Machine-learning estimates, not calculations

## HfO2 (Pca21), La on Hf's site next to interstitial O
estimated HSE06 results
remark: shallow levels aren't counted
transition level above valence band (+2/+1): 0.61 eV